Estimated by a model fitted to DFT

Diffusion of interstitial tantalum in zircon-type ZrSiO₄ in I4₁/amd, no. 141 (net charge +5) was studied in ML-DFT-HSE06, where its migration barrier equals 1.16 eV. La on Hf's site next to P on Hf's site in monoclinic HfO2 in P21/c was studied in surrogate DFT-HSE06 (remark: shallow levels aren't counted), where its (2−/4−) charge transition level above the VBM equals 5.26 eV. Within ML-DFT-HSE06, the Clᵢ–Cd_Ga pair in gallium(III) nitride is found to have a binding energy (Fermi energy at the valence band edge, energy cost of separating the pair) of 0.47 eV. Within ML-DFT-HSE06, the Naᵢ–V_Ge pair in germanium (remark: shallow levels aren't counted) is found to have a (−/2−) charge transition level above the VBM of 0.3 eV. The Ag_Si–Ag_Si pair in silicon was studied in ML-estimated DFT-HSE06, where its binding energy (neutral pair from neutral constituents, energy cost of separating the pair) equals 1.71 eV. Within surrogate DFT-r2SCAN, N migration by the interstitial mechanism in SiC in P63mc (4H, charge +2) is found to have a migration barrier of 1.85 eV. Diffusion of interstitial arsenic in bulk 2H-tungsten diselenide in P6₃/mmc, no. 194 (singly positive) was studied in ML-predicted DFT-r2SCAN, where its migration barrier equals 0.95 eV. The Cuᵢ–La_Al pair in corundum (aluminum oxide) was studied in ML-DFT-HSE06 (remark: shallow levels aren't counted), where its (+/−) charge transition level above the VBM equals 7.01 eV. Within ML-predicted DFT-HSE06, the W_Zr–Ge_Zr pair in m-zirconium dioxide (remark: shallow levels aren't counted) is found to have a (−/2−) charge transition level below the CBM of 1.22 eV. Within ML-estimated DFT-HSE06, interstitial Cr next to interstitial H in zinc-blende GaAs in F-43m is found to have a binding energy (Crᵢ (q = 0) + Hᵢ (q = +1) → (Crᵢ-Hᵢ) (q = +1), energy cost of separating the pair) of 1.06 eV. N on O's site next to Zn on Si's site in α-quartz SiO2 in P3221 was studied in ML-predicted DFT-HSE06 (remark: shallow levels aren't counted), where its (2+/+) charge transition level above the VBM equals 1.12 eV. Within surrogate DFT-HSE06, the Zr_Hf–Cd_Si pair in hafnon (hafnium orthosilicate) (remark: shallow levels aren't counted) is found to have a (0/−) charge transition level below the CBM of 5.97 eV. Ag on Mo's site next to Mg on Mo's site in 2H-MoS2 in P63/mmc was studied in ML-DFT-HSE06 (remark: shallow levels aren't counted), where its (−/2−) charge transition level above the VBM equals 0.8 eV. A defect pair of a substitutional Ag impurity at the Zn site and a substitutional B impurity at the Zn site in B4 ZnO was studied in surrogate DFT-HSE06 (remark: shallow levels aren't counted), where its (+/0) charge transition level above the VBM equals 0.84 eV. The Ti_Ga–La_In pair in CuAu-type In₀.₅Ga₀.₅As (an ordered alloy) was studied in ML-predicted DFT-HSE06, where its binding energy (La_In (q = 0) + Ti_Ga (q = +1) → (La_In-Ti_Ga) (q = +1), energy cost of separating the pair) equals 0.05 eV. Within ML-estimated DFT-r2SCAN, diffusion of interstitial titanium in tetragonal stannous oxide in P4/nmm, no. 129 (singly positive) is found to have a migration barrier of 0.95 eV.